Surrogate-model predictions

According to ML-r2SCAN+rVV10, P4/mbm Nb3B2(110)/P63/mmc Hf3Al3C5(0001) has a work of separation of 3.62 J/m2.